Estimates from a network trained on simulations for possibly hypothetical materials (not simulated directly)

ML-r²SCAN+rVV10 with HSE06 band edges run on F-43m CuI(100) on Fm-3m K2PtCl6(100) finished: valence band offset ΔEv (positive if lower in K2PtCl6) = 2.06 eV
ML-r²SCAN+rVV10 with HSE06 band edges run on Li3Sb(110) deposited on PtS(110) finished: valence band offset ΔEv (positive if lower in PtS) = 0.80 eV
ML-r²SCAN+rVV10 with HSE06 band edges run on Pnma YF3(010) on R-3m LiRhO2(10-14) finished: valence band offset ΔEv (positive if lower in LiRhO2) = -4.90 eV
ML-r²SCAN+rVV10 with HSE06 band edges run on RuGa2(010) deposited on BaSnO3(110) finished: valence band offset ΔEv (positive if lower in BaSnO3) = 3.07 eV